Estimated by a model fitted to DFT

- Cu3Al(001)/AgScO2(0001) junction: ML-r2SCAN+rVV10 (remark: this method failed a lab check: work of separation) work of separation W_sep 2.13 J m-2
- TaIr3(111)/MnAs(10-10) junction: ML-r2SCAN+rVV10 work of separation W_sep 2.91 J m-2
- Fm-3m Pb(110) on R-3m BaNiF6(10-10): ML-r2SCAN+rVV10 (remark: this method failed a lab check: work of separation) work of separation W_sep 1.61 J m-2
- Ba2ZnSb2(010)/Ag2O(110) junction: ML-r2SCAN+rVV10 work of separation W_sep 1.7 J m-2
- Pm-3m HoRh(100) on Cmcm TiSi2(010): ML-r2SCAN+rVV10 work of separation W_sep 4.54 J m-2
- NdS2(100)/AlSb(100) junction: ML-r2SCAN+rVV10 work of separation W_sep 0.68 J m-2
- Nd2O3(0001)/MgSiAs2(110) junction: ML-r2SCAN+rVV10 work of separation W_sep 1.01 J m-2
- HfRu(100)/NiSi(001) junction: ML-r2SCAN+rVV10 work of separation W_sep 4.48 J m-2
- Al(100)/LuNiSb(110) junction: ML-r2SCAN+rVV10 (remark: this method failed a lab check: work of separation) work of separation W_sep 2.03 J m-2
- SrCu2O2(100)/K2Se(111) junction: ML-r2SCAN+rVV10 work of separation W_sep 0.76 J m-2
- P63/mmc MnSb(10-10) on Fm-3m Ag(111): ML-r2SCAN+rVV10 work of separation W_sep 1.38 J m-2
- TiS3(001)/SrBiO3(010) junction: ML-r2SCAN+rVV10 work of separation W_sep 0.54 J m-2